## Mg₃NbTi₂ (space group Cmmm, #65)
ML-r²SCAN results
bulk modulus: 75 GPa

## W₂YGdBr₂O₈ (space group P-1, #2)
ML-r²SCAN results
bulk modulus: 53 GPa

## Co₁₀Fe₅Ge₃B₆ (space group R-3m, #166)
ML-r²SCAN results
bulk modulus: 218 GPa

## W₃Mn₆Lu₄O₂₆ (space group P4₂/mnm, #136)
ML-r²SCAN+U results
bulk modulus: 196 GPa

## Na₂RbBN₂ (space group I4/mmm, #139)
ML-r²SCAN results
bulk modulus: 45 GPa

## GaCuLaSrO₅ (space group Cm, #8)
ML-r²SCAN results
bulk modulus: 124 GPa

## BaMg(TeO3)2 (space group C2/m)
ML-r²SCAN results
bulk modulus: 38 GPa

## FeNi₃₁O₃₂ (space group Pm-3m, #221)
ML-r²SCAN+U results
bulk modulus: 221 GPa

## ZnC₂SnN₄ (space group Amm2, #38)
ML-r²SCAN results
bulk modulus: 41 GPa

## Bi₁₂RhAs₂₃ (space group P-31m, #162)
ML-r²SCAN+rVV10 results
bulk modulus: 41 GPa

## In₃Pt₂Si (space group P4/nmm, #129)
ML-r²SCAN results
bulk modulus: 115 GPa

## Pt₂Ra₄Se (space group R3m, #160)
ML-r²SCAN+rVV10 results
bulk modulus: 22 GPa